Machine-learning estimates, not calculations

estimated r²SCAN+rVV10 predicts that orthorhombic CaH2(001) covered by tetragonal Pt2Si(101) (remark: this method failed a lab check: work of separation) has a work of separation (WoS) of 1.6 J/m².
estimated r²SCAN+rVV10 predicts that trigonal Pr2O2Se(01-11) covered by cubic YP(100) (remark: this method failed a lab check: work of separation) has a work of separation (WoS) of 1.1 J/m².
estimated r²SCAN+rVV10 gives the TiN(001)/B2O3(01−11) interface (remark: this method failed a lab check: a work of adhesion's change between two substrates) an interfacial cleavage energy of 0.8 J/m².
estimated r²SCAN+rVV10 predicts that Fm-3m Co2FeGa(100) on Fd-3m LaMg2(100) has a work of separation (WoS) of 3 J/m².
estimated r²SCAN+rVV10 gives α-Ga(111) covered by B2 SmRh(110) a work of separation (WoS) of 2.5 J/m².
estimated r²SCAN+rVV10 predicts that orthorhombic SrCO3(001) covered by rhombohedral RbTmO2(0001) has a work of separation (WoS) of 0.5 J/m².
estimated r²SCAN+rVV10 predicts that cubic ZrB12(110) covered by pyrite-type PdSb2(110) has a work of separation (WoS) of 2.4 J/m².
estimated r²SCAN+rVV10 predicts that delafossite PtCoO2(0001) covered by hexagonal Pt2B(0001) has a work of separation (WoS) of 4.8 J/m².
estimated r²SCAN+rVV10 gives inverse perovskite Ti3AlN(100) covered by monoclinic NbAs2(20-1) a work of separation (WoS) of 2.7 J/m².
estimated r²SCAN+rVV10 predicts that orthorhombic MoGe2(001) covered by body-centered cubic Ta(110) has a work of separation (WoS) of 4.3 J/m².
estimated r²SCAN+rVV10 predicts that hexagonal Ti(10-10) covered by tetragonal Nb5Si3(110) has a work of separation (WoS) of 5.1 J/m².
estimated r²SCAN+rVV10 predicts that tetragonal MoSi2(101) covered by B32 LiGa(100) has a work of separation (WoS) of 2 J/m².
estimated r²SCAN+rVV10 predicts that rhombohedral Ga3PO7(11-20) covered by cubic Na2S(111) has a work of separation (WoS) of 1.3 J/m².
estimated r²SCAN+rVV10 gives Fm-3m Co(110) on Immm Nb3B4(001) a work of separation (WoS) of 4.1 J/m².
estimated r²SCAN+rVV10 gives rhombohedral NaLuS2(10-14) covered by trigonal Ti2O(01-11) (remark: this method failed a lab check: work of separation) a work of separation (WoS) of 1.1 J/m².
estimated r²SCAN+rVV10 gives P63/mmc AlTi4N3(0001) on I-42m Zr3GeO8(001) (remark: this method failed a lab check: work of separation) a work of separation (WoS) of 4.2 J/m².
estimated r²SCAN+rVV10 gives hexagonal NbN(10-11) covered by TaN(10-10) (P-6m2) a work of separation (WoS) of 3.9 J/m².
estimated r²SCAN+rVV10 predicts that cubic LaZn(100) covered by body-centered cubic Nb(110) has a work of separation (WoS) of 3.1 J/m².
estimated r²SCAN+rVV10 predicts that orthorhombic AgCu2PS4(010) covered by hexagonal NbN(10-11) (remark: this method failed a lab check: work of separation) has a work of separation (WoS) of 2.4 J/m².
estimated r²SCAN+rVV10 predicts that B1 NdS(100) covered by face-centered cubic Au(111) has a work of separation (WoS) of 1.8 J/m².
estimated r²SCAN+rVV10 predicts that P21/m TaS3(10-1) on P-6m2 ZrTe(11-20) has a work of separation (WoS) of 0.7 J/m².
estimated r²SCAN+rVV10 predicts that hexagonal Y5Ge3(0001) covered by hexagonal Ti(0001) has a work of separation (WoS) of 2.9 J/m².
estimated r²SCAN+rVV10 predicts that monoclinic CuNbO3(110) covered by delafossite PtCoO2(11-20) (remark: this method failed a lab check: work of separation) has a work of separation (WoS) of 1.6 J/m².
estimated r²SCAN+rVV10 predicts that cubic CoCr2O4(100) covered by 3C-Ag(110) (remark: this method failed a lab check: work of separation) has a work of separation (WoS) of 1.4 J/m².
estimated r²SCAN+rVV10 predicts that P6322 Ni3N(0001) on P63/mmc Nb2AlC(0001) has a work of separation (WoS) of 5.5 J/m².